Neural-network predictions:

ML-r²SCAN+U and HSE06 run on GdCr2VO6 (R3) finished: highest longitudinal piezoelectric constant e = 0.8 C/m2
ML-r2SCAN run on BeCdS2 (I-42d) finished: highest longitudinal piezoelectric constant e = 0.2 C/m2
ML-r2SCAN run on Mg6Be2ZnS9 (Cc) finished: highest longitudinal piezoelectric constant e = 0.3 C/m2
ML-r2SCAN run on SrMg4SiO7 (P-62c) finished: highest longitudinal piezoelectric constant e = 0.4 C/m2
ML-r2SCAN run on ZnGa2GeP4 (I-42m) finished: highest longitudinal piezoelectric constant e = 0.1 C/m2
ML-r2SCAN run on SrLaB3O7 (Cmm2) finished: highest longitudinal piezoelectric constant e = 0.7 C/m2
ML-r²SCAN+U+rVV10 and HSE06 run on NH4V(NH3)O(SnO4) (P21) finished: highest longitudinal piezoelectric constant e = 0.5 C/m2
ML-r²SCAN+rVV10 and r²SCAN run on Ba3Bi4 (Fdd2) finished: highest longitudinal piezoelectric constant e = 0.2 C/m2
ML-r²SCAN+rVV10 and r²SCAN run on Ag3TaO2S2 (Cmm2) finished: highest longitudinal piezoelectric constant e = 0.3 C/m2
ML-r2SCAN run on Zr2Ni2GaBi (I-4) finished: highest longitudinal piezoelectric constant e = 0.1 C/m2
ML-r2SCAN run on SrGa2Ru2O7 (R32) finished: highest longitudinal piezoelectric constant e = 0.1 C/m2
ML-r²SCAN+U and HSE06 run on Ta2Zn3W2O14 (P321) finished: highest longitudinal piezoelectric constant e = 0.4 C/m2
ML-r²SCAN+U+rVV10 and HSE06 run on NH4As(NH3)O(PO4) (P21) finished: highest longitudinal piezoelectric constant e = 0.3 C/m2
ML-r2SCAN run on InBiP2 (R3m) finished: highest longitudinal piezoelectric constant e = 1.0 C/m2
ML-r2SCAN run on K2GeO3 (Cmc21) finished: highest longitudinal piezoelectric constant e = 0.5 C/m2
ML-r²SCAN+rVV10 and r²SCAN run on MgBe2Te3 (Cc) finished: highest longitudinal piezoelectric constant e = 0.1 C/m2
ML-r²SCAN+rVV10 and r²SCAN run on Ca2Mg2Sc4Hg3Se13 (P4mm) finished: highest longitudinal piezoelectric constant e = 0.4 C/m2
ML-r2SCAN run on Ca3Pb2Br10F40 (I-4) finished: highest longitudinal piezoelectric constant e = 0.2 C/m2
ML-r²SCAN+U and HSE06 run on Pu4VO12 (P1) finished: highest longitudinal piezoelectric constant e = 0.9 C/m2
ML-r²SCAN+U and PBEsol+U run on Ca3TiMo2O9 (C2) finished: highest longitudinal piezoelectric constant e = 0.8 C/m2
ML-r2SCAN run on FrBe2(BO3)F2 (R32) finished: highest longitudinal piezoelectric constant e = 0.0 C/m2
ML-r2SCAN run on LiCu2AsS4 (I-42m) finished: highest longitudinal piezoelectric constant e = 0.1 C/m2
ML-r²SCAN+rVV10 and r²SCAN run on ZnGa2TeSe3 (P1) finished: highest longitudinal piezoelectric constant e = 0.1 C/m2
ML-r2SCAN run on Al2H3F3 (P1) finished: highest longitudinal piezoelectric constant e = 0.3 C/m2